Learned estimates of DFT results for known or invented materials (not calculations):

Calculations on BaTiO3/Ba0.5Sr0.5ZrO3 on PbSnO3(001) with an ML model of a dielectric-dependent hybrid + SOC (remark: this method failed a lab check) yield an electron barrier from the first layer into the second of 1.63 eV.
Calculations on Nb$_2$O$_5$(100) covered by Al(111) with ML-r²SCAN+rVV10 (remark: this method failed a lab check) yield a work of separation of 1.25 J/m².
With an ML model of a dielectric-dependent hybrid + SOC, we obtain for the β-In$_{0.5}$Al$_{1.5}$O$_3$–β-Ga$_2$O$_3$ heterointerface, strained to β-Al$_{0.5}$In$_{0.5}$GaO$_3$ (010) (remark: this method failed a lab check) an electron barrier from the first layer into the second of -0.86 eV.
Calculations on Ti$_3$C(0001) surface in No. 166 with ML-DFT (r2SCAN) yield a work function of 4.61 eV.
With ML-DFT (r2SCAN), we obtain for glassy As-S-Sb-Se (25 at.% S, 10 at.% Sb and 10 at.% Se, balance As) (remark: a learned potential made the glass) a static dielectric constant of 14.5.
With ML-r²SCAN with HSE06 band edges, we obtain for the Si(110)–CuZn interface (remark: this method failed a lab check) an electron barrier of 0.60 eV.
Calculations on the neutral sodium vacancy (VNa) in sodium superoxide in No. 58 (in the sodium-rich limit) with ML-DFT (r2SCAN) yield a defect formation energy of 3.23 eV.
Calculations on C2/c Bi2Se3O10(100) on I-43d Sc4C3(100) with ML-r²SCAN+rVV10 (remark: this method failed a lab check) yield a work of separation of 3.12 J/m².